Predictions of a model fitted to DFT for possibly hypothetical materials (not calculations).

When Mg5SrSb4 (P-3m1, #164) is calculated with ML-DFT-HSE06, the electronic contribution to the dielectric constant is 10.
We ran ML-DFT-HSE06 on RhScCdO4 (Imma, #74) and found that its electronic contribution to the dielectric constant is 4.8.
We ran ML-r2SCAN+U and HSE06 on BiMn2InO6 (R3) and found that its electronic contribution to the dielectric constant is 7.2.
We ran ML-DFT-HSE06 on barium hexafluorostannate (R-3, #148) and found that its electronic contribution to the dielectric constant is 2.3.
When Li2HgGeSe4 (Pna21) is calculated with ML-DFT-HSE06, the electronic contribution to the dielectric constant is 5.7.
We ran ML-DFT-HSE06 on CdAg2GeSe2S2 (Fmm2, #42) and found that its electronic contribution to the dielectric constant is 6.6.
We ran ML-DFT-r2SCAN on Na2Mo2O7 (P3m1) and found that its r2SCAN electronic dielectric constant is 3.8.
We ran ML-DFT-HSE06 on InAs3O9 (Cc) and found that its electronic contribution to the dielectric constant is 2.8.
When Li2KSe2S (C2/m, #12) is calculated with ML-r2SCAN and r2SCAN+rVV10, the electronic contribution to the dielectric constant is 4.3.
When MoTa12O33 (C2, #5) is calculated with ML-DFT-r2SCAN, the electronic contribution to the dielectric constant is 4.6.
We ran ML-DFT-HSE06 on Te2Ru3WO12 (I-42m) and found that its electronic contribution to the dielectric constant is 6.9.
When Be4SrI10 (I-4, #82) is calculated with ML-DFT-r2SCAN, the r2SCAN electronic dielectric constant is 3.4.
We ran ML-DFT-r2SCAN on CsLiCd3O4 (Cm) and found that its electronic contribution to the dielectric constant is 4.5.
When manganese selenophosphate (C2/m, #12) is calculated with ML-r2SCAN and r2SCAN+rVV10, the electronic contribution to the dielectric constant is 7.3.
We ran ML-DFT-r2SCAN on CeSiO3 (P-31m, #162) and found that its electronic contribution to the dielectric constant is 4.6.
When W5Cs6AsOCl4F30 (P1, #1) is calculated with ML-DFT-r2SCAN, the r2SCAN electronic dielectric constant is 2.3.